Output of a DFT surrogate for real and hypothetical materials (not simulated directly):

Crystal	Method	Remark	Modulus of elasticity [GPa]
(La0.67Sc0.33)2O3 glass	ML-r2SCAN+rVV10	a learned potential made the glass	91
amorphous Ta67Al29Ti4 oxide	ML-r2SCAN+rVV10	a learned potential made the glass	98
non-crystalline scandium-tungsten-silicon (46 at.% Sc, 17 at.% W and 37 at.% Si)	ML-r2SCAN	a learned potential made the glass; the modulus is about 15% above a fully relaxed glass's	120
C:H glass (44 at.% H, ρ = 2.680 g/cm³)	ML-r2SCAN+rVV10	a learned potential made the glass	507
germanium-arsenic-tellurium-sulfur glass (12 at.% Ge, 39 at.% As, 40 at.% Te and 9 at.% S)	ML-r2SCAN+rVV10	a learned potential made the glass	21.0
In-Si-Sn-Ga-O glass (cation ratio In:Si:Sn:Ga = 61:14:14:11)	ML-r2SCAN+rVV10	a learned potential made the glass	105
Al-La-Hf-O glass (cation ratio Al:La:Hf = 44:32:24)	ML-r2SCAN+rVV10	a learned potential made the glass	111
Nb-Zr-Ge-O glass (cation ratio Nb:Zr:Ge = 54:34:12)	ML-r2SCAN+rVV10	a learned potential made the glass	87